Learned estimates of DFT results (not simulated directly).

compound	space group	system	theory	remark	result
Nd2YH3Se2O4	P2_1, No. 4	-	ML-r2SCAN+U+rVV10	4f levels left out	band-gap shift per unit pressure 3 meV/GPa
Rb3Ca5GaBr12F2	P-1, No. 2	-	ML-r2SCAN+rVV10 shifted to the HSE06 gap	-	direct optical absorption coefficient α at λ = 589 nm 0.0 per μm
calcium manganese chloride Ca2MnCl6	P2_1/c, No. 14	-	ML-r2SCAN+U+rVV10 shifted to the HSE06 gap	-	direct optical absorption coefficient α at λ = 589 nm 0.0 per μm
CdAlGeAs3	C2	-	ML-r2SCAN+rVV10	-	density ρ 5.01 g/cm^3
Ca3Sn3Ge3Au	P4, No. 75	-	ML-r2SCAN+rVV10	-	DOS at the Fermi level 0.319 per eV per atom
Na3Er2VTe6	C2/m	-	ML-r2SCAN+rVV10 shifted to the HSE06 gap	-	direct optical absorption coefficient α at λ = 589 nm 8.6 per μm
VCu2Si	P4/mmm	-	ML-DFT (r2SCAN)	-	mean imaginary dielectric constant ε₂ due to interband transitions at wavelengths of 800 to 2500 nm 26.9
La-Pd-Pt-In compound La2PdPt3In4	P-4m2, No. 115	-	ML-DFT (r2SCAN)	-	unscreened Drude ħω_p 4.17 eV
P-31m Ta2N(10-10) on Fm-3m CdS(110)	-	-	ML-r2SCAN+rVV10 with HSE06 band edges	this method failed a lab check	p-type Schottky barrier 1.79 eV
Ca2SrAs2	P-3m1	-	ML-r2SCAN+rVV10	-	cell volume per atom 30.2 A^3/atom
V-Mn-Al compound V2MnAl	P4/mmm, No. 123	-	ML-DFT (r2SCAN)	-	ε2 at 0.75 eV excluding the intraband (Drude) term 32.3
Ta3SbSe6	P6_322, No. 182	-	ML-r2SCAN+rVV10	-	cohesive energy 5.22 eV per atom
Ba2Ta3Ag	R-3m	-	ML-DFT (r2SCAN)	-	reflectance (λ = 633 nm) 53.7 %
CuBiBr	R-3m	-	ML-r2SCAN+rVV10	-	reflectance (λ = 450 nm) 32.7 %
scandium tantalum nickel boride Sc3Ta3Ni2B10	C2/m, No. 12	-	ML-DFT (r2SCAN)	-	magnetic energy difference ΔE = E_other − EFM (lowest-energy other order) -2 meV per magnetic atom
magnesium cobalt rhodium carbide Mg2CoRh5C2	P4/mbm, No. 127	-	ML-DFT (r2SCAN)	-	cohesive energy 5.29 eV per atom
LiMg8Ti2CuO12	P21	-	ML-r2SCAN+rVV10	-	magnetic energy difference ΔE = E_other − EFM (lowest-energy other order) -19 meV per magnetic atom
BaAl2O4 (0001) on SnS2 (0001)	-	-	ML-r2SCAN+rVV10	-	minimum distance across the interface d_min 2.77 Å
In5Rh	Cmmm	-	ML-DFT (r2SCAN)	-	reflectance (λ = 650 nm) 70.2 %
HoMnIn2	P21/m	-	ML-DFT (r2SCAN)	-	C44 44.1 GPa
Na2SnF6	P42/mnm	at 300 K	ML-DFT (r2SCAN)	-	median mean free path Λ of thermal energy carriers 10.0 nm
sodium strontium niobium nitride Na3Sr2NbN4	Pnnm, No. 58	-	ML-DFT (r2SCAN)	-	C66 32.6 GPa
yttrium silicide Y2Si	P-62m, No. 189	-	ML-DFT (r2SCAN)	-	reflectance (λ = 650 nm) 48.4 %
rhenium manganese carbide Re4MnC3	P-6m2, No. 187	-	ML-DFT (r2SCAN)	probably metallic, and in good metals electrons carry most of the heat	minimum phonon thermal conductivity 1.56 W m⁻¹ K⁻¹
Y4AlBO2	P2_1/c, No. 14	-	ML-DFT (r2SCAN)	-	net spin moment 0.001 μB/atom
Na2Zn2Si5GeS2O13	P-1, No. 2	-	ML-DFT (r2SCAN)	-	C12 33 GPa
rubidium auride (RbAu)	Fm-3m, No. 225	-	ML-DFT (r2SCAN)	-	Eb (hole polaron) 39 meV
TlCoAsO4	P21	-	ML-r2SCAN+U	-	phonon band centre 327 cm-1
Hf-Ta-Ag compound Hf2TaAg	P4/mmm, No. 123	-	ML-DFT (r2SCAN)	-	optical dielectric constant (real part, 633 nm) -4.9
CaYFe2Zn	P2/m	-	ML-DFT (r2SCAN)	-	ε2 at 3 eV excluding the intraband (Drude) term 10.4
Ti-Cu-Be compound Ti2CuBe3	P6_3/mmc, No. 194	-	ML-DFT (r2SCAN)	-	ε2 at 3 eV excluding the intraband (Drude) term 11.0
TaZn12	Pmma	-	ML-DFT (r2SCAN)	-	Poisson's ratio 0.304